PdSiO3 (space group C2/m), (001) surface, from the bulk band edges by ML-r²SCAN+rVV10 → ionization potential (IP) 6.60 eV
CsNbB$_{2}$O$_{6}$ (space group Pmn2$_{1}$), (110) face, from the bulk band edges by ML-HSE06 → ionization potential (IP) 6.99 eV
SrIn$_{2}$Se$_{4}$ (space group Cccm), (023) face, from the bulk band edges by ML-r2SCAN → ionization potential (IP) 6.06 eV
BaIrO(NiO3) (space group Pnma), (001) surface, from the bulk band edges by ML-HSE06 → ionization potential (IP) 4.34 eV
ZnBaO2 (space group I-42d), (101) surface, from the bulk band edges by ML-HSE06 → ionization potential (IP) 4.27 eV
Ba$_{4}$MgTe$_{5}$ (space group R$\bar{3}$m), (10$\bar{1}$10) face, from the bulk band edges by ML-HSE06 → ionization potential (IP) 4.69 eV
Cs2NaErF6 (space group Fm-3m), (110) surface, from the bulk band edges by ML-HSE06 (remark: 4f levels left out) → ionization potential (IP) 9.67 eV
KCr$_{2}$OsO$_{6}$ (space group P6$_{3}$22), (0001) face, from the bulk band edges by ML-r2SCAN → ionization potential (IP) 2.50 eV
Ca$_{2}$InSbO$_{6}$ (space group Fm$\bar{3}$m), (110) face, from the bulk band edges by ML-r2SCAN → ionization potential (IP) 6.81 eV
Be$_{2}$(BO$_{3}$)F (space group R$\bar{3}$c), (10$\bar{1}$4) face, from the bulk band edges by ML-HSE06 → ionization potential (IP) 9.65 eV
Ag$_{2}$ZnZrO$_{4}$ (space group I$\bar{4}$), (110) face, from the bulk band edges by ML-HSE06 → ionization potential (IP) 6.79 eV
antimony telluride (Sb$_{2}$Te$_{3}$) (space group R$\bar{3}$m), (0001) face, from the bulk band edges by ML-HSE06 → ionization potential (IP) 4.76 eV